Neural-network predictions (not simulated directly):

Crystal  Symmetry  Functional  Estimated band gap [eV]
As4 Be10 Ga6 Si5  Pmmm, orthorhombic  ML-HSE06  0.11